Surrogate-model predictions for real and hypothetical materials (not simulated directly).

formula & symmetry & method & ρ$_{0λ}$ product [×10⁻¹⁶ Ω m²] \\
\hline
CaGaSn4 & P21/m & ML-DFT-r2SCAN & 17.7 \\
ZrV$_{18}$Zn$_{21}$SnIr & No. 139 & ML-DFT-r2SCAN & 30.5 \\
DyNi4Ge2 & P42/mnm & ML-DFT-r2SCAN & 14.8 \\
Nd$_{8}$ScTi$_{4}$Pt$_{3}$ & No. 6 & ML-DFT-r2SCAN & 38.0 \\
TiRhCuNi & No. 216 & ML-DFT-r2SCAN & 20.8 \\
Sr$_{2}$Ca$_{3}$Zr$_{2}$Fe$_{10}$Sn$_{3}$ & No. 225 & ML-DFT-r2SCAN & 32.3 \\
AlMgPtIn & F-43m & ML-DFT-r2SCAN & 12.3 \\
Pd$_{2}$AgZn$_{3}$ & No. 123 & ML-DFT-r2SCAN & 10.0 \\
LiAl$_{2}$Fe$_{2}$Co$_{6}$Ni$_{9}$ & No. 160 & ML-DFT-r2SCAN & 10.1 \\
LaMgCaMn & F-43m & ML-DFT-r2SCAN & 25.3 \\
Ni$_{2}$PdS$_{4}$ & No. 74 & ML-r2SCAN+rVV10 & 24.4 \\
Ca5LaIn3Ag3Au2 & P-62m & ML-DFT-r2SCAN & 20.6 \\
V2PtIn & P4/mmm & ML-DFT-r2SCAN & 14.5 \\
SrRh$_{2}$Ga & No. 51 & ML-DFT-r2SCAN & 17.6 \\
Zr$_{2}$Zn$_{17}$ & No. 166 & ML-DFT-r2SCAN & 21.5 \\
La$_{7}$Au$_{4}$Ir & No. 8 & ML-DFT-r2SCAN & 28.9 \\
Sc$_{2}$B$_{3}$Br & No. 187 & ML-DFT-r2SCAN & 20.6 \\
Fe$_{12}$PtIn$_{3}$ & No. 123 & ML-DFT-r2SCAN & 13.3 \\
Ti$_{5}$TaNb$_{2}$ & No. 8 & ML-DFT-r2SCAN & 11.0 \\
Y4ON3 & I4/mmm & ML-DFT-r2SCAN & 20.5 \\
Sc$_{2}$AgSi$_{2}$ & No. 127 & ML-DFT-r2SCAN & 17.3 \\
Zn3AlB4 & Pmmm & ML-DFT-r2SCAN & 11.9 \\
Nb3In3Ge4Pt14 & P-6 & ML-DFT-r2SCAN & 30.9 \\
HfZrMg & No. 107 & ML-DFT-r2SCAN & 17.8 \\